Machine-learning estimates, not calculations

Task: estimate the surrogate HSE result for the germanium-aluminum pair (Ge_C–Al_Si) in 4H-SiC (P63mc, hexagonal).
Answer: binding energy (energy released on pairing) for E_F at the CBM -0.26 eV

Task: estimate the ML-predicted HSE result for Li on Hf's site next to Y on Hf's site in monoclinic HfO2 (P21/c) (remark: shallow levels aren't counted).
Answer: (2-/-) double acceptor level above the valence band 1.4 eV

Task: estimate the ML-predicted r²SCAN result for interstitial cobalt diffusion in θ-Al2O3 (charge state +3).
Answer: migration barrier 1.47 eV